Approximate values from a learned model.

- Li₂₃Bi₂As₁₂P₁₁(010) [Cm, #8]: ML-r2SCAN meta-GGA surface energy 0.49 J/m2
- BaPt6Al12 [R-3m], (11-20) surface: ML-r2SCAN meta-GGA surface energy 1.39 J/m2